Output of a DFT surrogate for known or invented materials (not simulated directly)

With ML-r2SCAN + spin-orbit coupling, we obtain for Na5LaCl8 (space group I-4) an energy separation of the spin-split conduction bands of 0.9 meV.
Calculations on BiF5Fr2 (space group #123) with ML-r2SCAN + spin-orbit coupling yield an energy separation of the spin-split conduction bands of 0.0 meV.